| Compound | Symmetry | Method | Remark | Estimated band gap [eV] |
|---|---|---|---|---|
| Ga2S3 | Cc, monoclinic | ML-DD-RSH-CAM with spin-orbit coupling | - | 3.56 |
| C13H11CdNO7 | P-1, triclinic | ML-HSE06 | - | 4.05 |
| CrMgEu2H10 | Cm, monoclinic | ML-HSE06 | - | 1.21 |
| Al2Ca3O6 | R-3, rhombohedral | ML-HSE06 | - | 5.24 |
| Ba2S3 | C2/m, monoclinic | ML-HSE06 | - | 2.73 |
| BaSr3La2Sn18 | P-1 | ML-HSE06 | - | 0.00 |
| Ta3HoO9 | P2/m, monoclinic | ML-HSE06 | 4f levels left out | 4.53 |
| C21H16BrNO | P-1 | ML-HSE06 | - | 3.35 |
| Ca3In2Cl2O5 | P21/m | ML-HSE06 | - | 3.87 |
| Sn4PdCd3Cu8Te8Se8 | Imm2, orthorhombic | ML-HSE06 | - | 0.00 |
| AlIn2SiS3 | P-3m1, trigonal | an ML model of an optimally tuned hybrid with spin-orbit coupling | - | 1.68 |
| Li2TcSiO6 | P21/c | ML-HSE06 | - | 1.34 |
| Mg3Y4Ba9N12 | P4/mmm, tetragonal | ML-HSE06 | - | 0.89 |
| BeZn3Ag2Au2Se6 | C2/m | ML-HSE06 with spin-orbit coupling | - | 1.26 |
| In7NbSi8O28 | P1 | ML-HSE06 | - | 1.50 |
| IrCrNa4O6 | C2, monoclinic | ML-HSE06 | - | 1.47 |